Machine-learning estimates, not calculations

Within estimated r2SCAN, Br_i in charge state +3 in HfO2 (polar orthorhombic) is found to have a kinetic barrier to long-range diffusion of 1.66 eV.